- junction between Zn0.6875Cd0.3125S0.75Se0.25 and GaP, pseudomorphic on GaAs(001): ML-HSE06 + spin-orbit coupling (remark: this method failed a lab check) electron barrier from Zn0.6875Cd0.3125S0.75Se0.25 into GaP 0.2 eV
- junction between Ge0.75Si0.25 and Al0.25In0.75P, pseudomorphic on Si0.03Ge0.97(001): ML-HSE06 + spin-orbit coupling (remark: this method failed a lab check) electron barrier from Si0.25Ge0.75 into In0.75Al0.25P 0.2 eV
- junction between Al0.125In0.875As and Ga0.25In0.75As, pseudomorphic on InAs(001): ML-HSE06 + spin-orbit coupling (remark: this method failed a lab check) electron barrier from In0.875Al0.125As into In0.75Ga0.25As -0.2 eV
- In0.8125Ga0.1875As/In0.8125Al0.1875As on InAs(001): ML-HSE06 + spin-orbit coupling (remark: this method failed a lab check) electron barrier from In0.8125Ga0.1875As into In0.8125Al0.1875As 0.2 eV
- AlAs0.1875Sb0.8125/In0.1875Ga0.8125As on InAs(001): ML-HSE06 + spin-orbit coupling (remark: this method failed a lab check) electron barrier from AlAs0.1875Sb0.8125 into In0.1875Ga0.8125As -1.2 eV
- junction between Ga0.9375In0.0625As and GaAs, pseudomorphic on AlAs0.5625P0.4375(001): ML-HSE06 + spin-orbit coupling (remark: this method failed a lab check) electron barrier from In0.0625Ga0.9375As into GaAs 0.1 eV
- junction between InAs and In0.625Ga0.375As0.8125P0.1875, pseudomorphic on InAs(001): ML-HSE06 + spin-orbit coupling (remark: this method failed a lab check) electron barrier from InAs into In0.625Ga0.375As0.8125P0.1875 0.1 eV
- Si0.75Ge0.25/Si0.03125Ge0.96875 on Ge(001): ML-HSE06 + spin-orbit coupling (remark: this method failed a lab check) electron barrier from Si0.75Ge0.25 into Si0.03125Ge0.96875 0.6 eV
- junction between Ga0.1875In0.8125As and In0.125Ga0.875As0.9375P0.0625, pseudomorphic on GaAs(001): ML-HSE06 + spin-orbit coupling (remark: this method failed a lab check) electron barrier from In0.8125Ga0.1875As into In0.125Ga0.875As0.9375P0.0625 0.4 eV
- junction between CdTe0.125S0.875 and Zn0.375Cd0.1875Mg0.4375Se, pseudomorphic on ZnTe(001): ML-HSE06 + spin-orbit coupling (remark: this method failed a lab check) electron barrier from CdS0.875Te0.125 into Zn0.375Cd0.1875Mg0.4375Se 0.6 eV
- Cd0.3125Mg0.6875Se/ZnSe0.5Te0.5 on ZnSe0.5625Te0.4375(110): ML-HSE06 + spin-orbit coupling (remark: this method failed a lab check) electron barrier from Cd0.3125Mg0.6875Se into ZnSe0.5Te0.5 0.3 eV
- junction between In0.4375Al0.5625As0.5P0.5 and Ga0.875Al0.125As, pseudomorphic on Si0.5Ge0.5(001): ML-HSE06 + spin-orbit coupling (remark: this method failed a lab check) electron barrier from In0.4375Al0.5625As0.5P0.5 into Al0.125Ga0.875As 0.0 eV
- junction between Ga0.6875In0.3125As and Ga0.625Al0.375P, pseudomorphic on GaP(001): ML-HSE06 + spin-orbit coupling (remark: this method failed a lab check) electron barrier from In0.3125Ga0.6875As into Al0.375Ga0.625P 0.2 eV
- junction between Al0.3125Ga0.6875As0.5Sb0.5 and In0.8125Ga0.1875As0.875Sb0.125, pseudomorphic on GaSb(001): ML-HSE06 + spin-orbit coupling (remark: this method failed a lab check) electron barrier from Al0.3125Ga0.6875As0.5Sb0.5 into In0.8125Ga0.1875As0.875Sb0.125 -0.7 eV
- junction between Ga0.6875In0.3125P and Al0.8125In0.1875P, pseudomorphic on GaAs(001): ML-HSE06 + spin-orbit coupling (remark: this method failed a lab check) electron barrier from In0.3125Ga0.6875P into In0.1875Al0.8125P -0.4 eV
- junction between In0.125Ga0.875As0.6875Sb0.3125 and GaP0.4375As0.5625, pseudomorphic on Al0.0625Ga0.9375Sb(001): ML-HSE06 + spin-orbit coupling (remark: this method failed a lab check) electron barrier from In0.125Ga0.875As0.6875Sb0.3125 into GaAs0.5625P0.4375 0.1 eV
- junction between Ge0.65625Si0.34375 and AlP0.5As0.5, pseudomorphic on Si0.5Ge0.5(001): ML-HSE06 + spin-orbit coupling (remark: this method failed a lab check) electron barrier from Si0.34375Ge0.65625 into AlAs0.5P0.5 -0.3 eV
- junction between Cd0.3125Hg0.6875Te and Mg0.75Hg0.25Te, pseudomorphic on MgTe(110): ML-HSE06 + spin-orbit coupling (remark: this method failed a lab check) electron barrier from Hg0.6875Cd0.3125Te into Hg0.25Mg0.75Te 1.1 eV
- In0.75Ga0.25As/In0.5Al0.5As0.0625P0.9375 on InAs(110): ML-HSE06 + spin-orbit coupling (remark: this method failed a lab check) electron barrier from In0.75Ga0.25As into In0.5Al0.5As0.0625P0.9375 0.7 eV
- junction between In0.375Al0.625As0.9375Sb0.0625 and AlP, pseudomorphic on GaAs(110): ML-HSE06 + spin-orbit coupling (remark: this method failed a lab check) electron barrier from In0.375Al0.625As0.9375Sb0.0625 into AlP -0.2 eV
- junction between Ga0.875In0.125Sb and Mg0.5625Zn0.4375Se, pseudomorphic on InP(001): ML-HSE06 + spin-orbit coupling (remark: this method failed a lab check) electron barrier from In0.125Ga0.875Sb into Zn0.4375Mg0.5625Se 0.0 eV
- junction between AlP0.375As0.625 and Ga0.3125Al0.6875As, pseudomorphic on In0.8125Ga0.1875As0.3125P0.6875(001): ML-HSE06 + spin-orbit coupling (remark: this method failed a lab check) electron barrier from AlAs0.625P0.375 into Al0.6875Ga0.3125As 0.3 eV
- junction between Hg0.125Zn0.875S0.375Te0.625 and Al0.25Ga0.75As0.375P0.625, pseudomorphic on GaAs(001): ML-HSE06 + spin-orbit coupling (remark: this method failed a lab check) electron barrier from Hg0.125Zn0.875S0.375Te0.625 into Al0.25Ga0.75As0.375P0.625 0.1 eV
- In0.6875Ga0.3125P/In0.875Ga0.125As0.3125P0.6875 on In0.375Al0.625Sb(001): ML-HSE06 + spin-orbit coupling (remark: this method failed a lab check) electron barrier from In0.6875Ga0.3125P into In0.875Ga0.125As0.3125P0.6875 -0.1 eV